Machine-learning estimates, not calculations

We ran surrogate HSE06 on a complex of Li at a Ca site and Sn on the Ca site in fluorite CaF2 (remark: shallow levels aren't counted) and found that its depth of the +1/-1 level below the CBM is 3.79 eV.
When the As_O-Na_Ce complex in fluorite CeO2 is calculated with ML-HSE06 (remark: shallow levels aren't counted), the CBM-referenced depth of ε(-3/-4) is 0.77 eV.